# Machine-learning estimates for materials that may not exist

rhombohedral LiMgHfNbO6 (R3, no. 146) was studied in ML-r2SCAN meta-GGA, where its predicted gap slope with log volume equals -1.39 eV.
rhombohedral Ga3Ni4BiO12 (R-3, no. 148) was studied in ML-r²SCAN+U, where its lead of parallel spins over the best other order equals 2 meV per magnetic atom.